trigonal LiGa$_3$Sn$_3$S$_8$ [P3m1] | ML-r²SCAN | r2SCAN E$_g$ w/o SOC: 0.9 eV
orthorhombic Sr$_2$HfTe$_4$ [Pbam] | ML-r²SCAN | r2SCAN E$_g$ w/o SOC: 0.7 eV
orthorhombic Sr$_3$Ti$_2$O$_7$ [Imm2] | ML-r²SCAN | r2SCAN E$_g$ w/o SOC: 2.5 eV
monoclinic Sc$_5$Ag$_5$Se$_3$S$_5$O$_2$ [C2/m] | ML-r²SCAN | r2SCAN E$_g$ w/o SOC: 1.3 eV
orthorhombic AgCd$_2$AlS$_4$ [Cmmm] | ML-r²SCAN | r2SCAN E$_g$ w/o SOC: 0.8 eV
monoclinic LSO [C2/c] | ML-r²SCAN | r2SCAN E$_g$ w/o SOC: 5.1 eV
tetragonal In$_2$HgGe$_3$I$_{14}$F$_6$ [P4$_2$/mmc] | ML-r²SCAN | r2SCAN E$_g$ w/o SOC: 1.1 eV
monoclinic C$_4$H$_3$KN$_2$O$_2$Te [P2/c] | ML-r²SCAN | r2SCAN E$_g$ w/o SOC: 1.8 eV
monoclinic PdICl [P2$_1$/c] | ML-r²SCAN | r2SCAN E$_g$ w/o SOC: 0.8 eV
trigonal BaLi$_2$(CO$_3$)$_2$ [P$\bar{3}$] | ML-r²SCAN | r2SCAN E$_g$ w/o SOC: 5.2 eV
FrLi2AcBi2 [P42/mcm] | ML-r²SCAN | r2SCAN E$_g$ w/o SOC: 0.8 eV
Na3Li4Ag2As3 [Cc] | ML-r²SCAN | r2SCAN E$_g$ w/o SOC: 0.6 eV
Sr2BiGaSe5 [Cmc21] | ML-r²SCAN | r2SCAN E$_g$ w/o SOC: 1.5 eV
rhombohedral Na$_2$AgScF$_6$ [R3] | ML-r²SCAN | r2SCAN E$_g$ w/o SOC: 3.7 eV
NiCl6 [P-1] | ML-r²SCAN | r2SCAN E$_g$ w/o SOC: 0.5 eV
C2H5RbI3O4PS [P-1] | ML-r²SCAN | r2SCAN E$_g$ w/o SOC: 2.9 eV
ScLiPbCl6 [P312] | ML-r²SCAN | r2SCAN E$_g$ w/o SOC: 3.6 eV
rhombohedral Ga$_2$Ge$_4$O$_{11}$ [R$\bar{3}$c] | ML-r²SCAN | r2SCAN E$_g$ w/o SOC: 3.3 eV
monoclinic Ag$_2$CdSiOS$_3$ [Cm] | ML-r²SCAN | r2SCAN E$_g$ w/o SOC: 1.2 eV
rhombohedral barium selenite [R3c] | ML-r²SCAN | r2SCAN E$_g$ w/o SOC: 4.1 eV
Cs2K4Mg2O5 [C2/m] | ML-r²SCAN | r2SCAN E$_g$ w/o SOC: 2.6 eV
triclinic C$_{16}$H$_{16}$P$_2$O$_3$S [P$\bar{1}$] | ML-r²SCAN | r2SCAN E$_g$ w/o SOC: 3.4 eV
C4H2Ag2O4 [P21/c] | ML-r²SCAN | r2SCAN E$_g$ w/o SOC: 2.0 eV
AcSnTe3 [P-31m] | ML-r²SCAN | r2SCAN E$_g$ w/o SOC: 0.7 eV
Ta3SeBr4Cl3 [P3m1] | ML-r²SCAN | r2SCAN E$_g$ w/o SOC: 1.0 eV
hexagonal YAlCS [P6$_3$mc] | ML-r²SCAN | r2SCAN E$_g$ w/o SOC: 1.3 eV
tetragonal K$_4$HgI$_4$ [I4/m] | ML-r²SCAN | r2SCAN E$_g$ w/o SOC: 4.0 eV
monoclinic Cs$_2$NaBN$_2$ [C2/m] | ML-r²SCAN | r2SCAN E$_g$ w/o SOC: 2.5 eV
monoclinic Cs$_2$WO$_2$S$_2$ [C2/c] | ML-r²SCAN | r2SCAN E$_g$ w/o SOC: 3.1 eV
orthorhombic Ag$_2$SnSiS$_4$ [Pmn2$_1$] | ML-r²SCAN | r2SCAN E$_g$ w/o SOC: 1.9 eV
monoclinic C$_{14}$H$_{11}$BrO [P2$_1$] | ML-r²SCAN | r2SCAN E$_g$ w/o SOC: 2.9 eV
monoclinic Ca$_2$Ho$_{10}$O$_{17}$ [Cm] | ML-r²SCAN (remark: 4f levels left out) | r2SCAN E$_g$ w/o SOC: 4.2 eV